# Output of a DFT surrogate for materials that may not exist (not first-principles results)

[ML-r2SCAN] YTiN2 (P4/nmm): phonon-limited resistivity at 300 K = 36.6 μΩ cm
[ML-r²SCAN+rVV10] KTbS2 (10-14) on SiS2 (100) (remark: this method failed a lab check): work of separation = 0.23 J/m²
[ML-r2SCAN] Re3B4 (P-1): formation energy = -0.28 eV/atom
[ML-r²SCAN+rVV10] Hg3S2Cl2 (100) on V3Si (100) (remark: this method failed a lab check): work of separation = 3.10 J/m²
[ML-r2SCAN] glassy Ti72B22P6 (remark: a learned potential made the glass): density = 4.50 g/cm³
[ML-r²SCAN with HSE06's shift] Na48Se15S37 glass (remark: a learned potential made the glass; this method failed a lab check): predicted Tauc gap = 2.40 eV
[ML-HSE06+SOC] In0.9375Al0.0625As0.9375Sb0.0625–In0.25Al0.75As0.6875Sb0.3125 heterointerface, (001) orientation, at the in-plane lattice constant of InP (remark: this method failed a lab check): hole barrier from the first layer into the second = 0.18 eV
[ML-r²SCAN+rVV10 with HSE06 band edges] BaO (100)/LuInO3 (001) (Pnma), coincidence cell 3: valence offset (film less substrate) = 0.70 eV
[ML-HSE06] Ba3HfZn3S9 (Pmn21), native sulfur interstitial (remark: further charges may be stable): transition level above valence band (+1/0) = 0.44 eV
[ML-r2SCAN] Rh2TaIn (I4/mmm): predicted band gap = 0.00 eV
[ML-HSE06] In2Te2S (I41md), nitrogen on the tellurium site (remark: further charges may be stable): transition level above valence band (+1/0) = 0.36 eV
[ML-HSE06] K2Sn(NH2)6 (P-3): predicted band gap = 3.90 eV
[ML-r2SCAN] gadolinium orthoniobate (Pnc2): electronic permittivity = 4.76
[ML-r2SCAN] HfSiO4 with a crystalline TaZrC2 metal gate (remark: a learned potential made the glass; this method failed a lab check): effective work function = 4.19 eV
[ML-r²SCAN+rVV10] RuAl (110)/TaSi2 (11−21) interface (remark: this method failed a lab check): work of separation = 4.20 J/m²
[ML-optB86b-vdW] LaGe2 (P-3m1): predicted band gap = 0.00 eV